Neural-network predictions for materials that may not exist (not calculations).

Q: What does ML-r²SCAN give for a neutral Ge vacancy (V_Ge) in Bi₂Ge₄O₁₁ [C2/c] (Ge-rich)?
A: The defect formation energy is 8.48 eV.

Q: What does ML-r²SCAN+rVV10 give for the (201̄) surface of Sr₆Te₅O [C2/m] (from the bulk band edges)?
A: The IP is 4.57 eV.